BaCuAl₃ (I4mm) was studied in ML-PBEsol, where its K0 equals 59 GPa. crystalline IrMo on amorphous Al₂O₃ was studied in ML-r2SCAN (remark: a learned potential made the glass; this method failed a lab check), where its effective workfunction Φ_eff equals 4.8 eV.